Rough figures, taken from calculations and perturbed at random

polar orthorhombic hafnium oxide, V(Hf)-mediated Sn(Hf) diffusion, q=-4; approximate HSE06 (remark: The r2SCAN search in the smaller supercell gave a path whose top lies 0.5 eV above this path's highest saddle in that same cell; The r2SCAN search in 96 sites also met a path whose top is at only about 2.2 eV); [0 0 1] migration barrier 2.58 eV
alpha-Al2O3 [R-3c], Y on Al's site next to Y on Al's site; approximate HSE06; (0/1+) charge transition level above the VBM 0.63 eV
4H-silicon carbide, Al-Ti pair (AlSi–TiSi); approximate HSE06 (remark: a level of Al_Si(0) may be missing); pair binding energy (neutral pair from neutral constituents, positive means attraction) 0.09 eV
β-gallium oxide, In-vacancy pair (InGa–VO); approximate HSE06; (0/2+) charge transition level above the VBM 2.27 eV
tetragonal zirconia, interstitial Zn diffusion, q=0; approximate r2SCAN (remark: The r2SCAN search in the smaller supercell gave a path whose top lies 0.3 eV above this path's highest saddle in that same cell; With this defect the whole of the smaller supercell can distort from the tetragonal structure, and fall in r2SCAN by 1.5 eV; The lowest form's or the saddle's largest moves, in the smaller cell and then in HSE06, add up to over 0.8 Å, so HSE06's value is less sure); migration barrier in the (0 0 1) plane 1.33 eV